Machine-learning estimates, not calculations

[ML-estimated r2SCAN+rVV10] cubic KHgF3 (110)/tetragonal InGaP2 (112) [zincblende (110)] interface: ideal work of separation = 1.63 J/m²